TbPtAl (space group Pnma)
functional: ML-r2SCAN meta-GGA
bulk over shear modulus: 3.14

Ac2GaO6Sc (space group R-3)
functional: ML-r2SCAN meta-GGA
bulk over shear modulus: 2.09

Cu3Lu2PrSn6 (space group Cmcm)
functional: ML-r2SCAN meta-GGA
bulk over shear modulus: 1.93

O12Sr4TaZr3 (space group Aea2)
functional: ML-r2SCAN+U
bulk over shear modulus: 1.88

Ca3Hf2O9V (space group C2/m)
functional: ML-r2SCAN+U
bulk over shear modulus: 1.80

Sm2Tc2O7 (space group Fd-3m)
functional: ML-r2SCAN meta-GGA
bulk over shear modulus: 2.04

B2C6Mg (space group P-31m)
functional: ML-r2SCAN meta-GGA
bulk over shear modulus: 1.50

Mg2Pd3Ti (space group Cmmm)
functional: ML-r2SCAN meta-GGA
bulk over shear modulus: 3.42

Ta2MgIn9 (space group P4/mmm)
functional: ML-r2SCAN meta-GGA
bulk over shear modulus: 3.58

YSn5Ag2 (space group Immm)
functional: ML-r2SCAN meta-GGA
bulk over shear modulus: 4.06

Al7La3Mg3Ta3Zn7 (space group I4/mmm)
functional: ML-r2SCAN meta-GGA
bulk over shear modulus: 1.50

Fe6Ge3K4S14 (space group C2/m)
functional: ML-r2SCAN meta-GGA
bulk over shear modulus: 1.90

Al3InYZr (space group P63/mmc)
functional: ML-r2SCAN meta-GGA
bulk over shear modulus: 1.44

Al6N9Ni5Sr10 (space group R-3m)
functional: ML-r2SCAN meta-GGA
bulk over shear modulus: 1.76

AuCoLaSe3 (space group Pnma)
functional: ML-r2SCAN meta-GGA
bulk over shear modulus: 2.35

AlAu5Li2 (space group Pbam)
functional: ML-r2SCAN meta-GGA
bulk over shear modulus: 4.12

C34H30N4S2 (space group P-1)
functional: ML-r2SCAN+rVV10
bulk over shear modulus: 2.34

Ag23IrCl7F21 (space group P42/nmc)
functional: ML-r2SCAN meta-GGA
bulk over shear modulus: 6.27

B2LaRhZn2 (space group Cmmm)
functional: ML-r2SCAN meta-GGA
bulk over shear modulus: 1.67

GeTa4Te5 (space group C2/m)
functional: ML-r2SCAN meta-GGA
bulk over shear modulus: 1.44

CaNaO2 (space group C2/m)
functional: ML-r2SCAN+U
bulk over shear modulus: 1.58

F2Ni2O9Ti4 (space group C2/m)
functional: ML-r2SCAN meta-GGA
bulk over shear modulus: 2.26

LaMoAsO (space group P4/nmm)
functional: ML-r2SCAN meta-GGA
bulk over shear modulus: 2.38

Al4NiSi2Sr (space group P4/mmm)
functional: ML-r2SCAN meta-GGA
bulk over shear modulus: 1.44